Estimates, from a fitted model

Columns: ML-estimated highest zone-center phonon frequency [cm⁻¹]; ML-estimated atomic volume [Å³]
Na4ZnAs2 = 311 27.1
NiCl = 316 17.87
La2MgCO6 = 1263 12.02
ordered SrAs0.75P0.25 = 322 29.9
Nb7Te24I10 = 247 32.9
Zr5N6 = 628 11.14
Ba2SrOsO6 = 769 15.52
ordered Rb0.5Li0.5N = 1511 17.34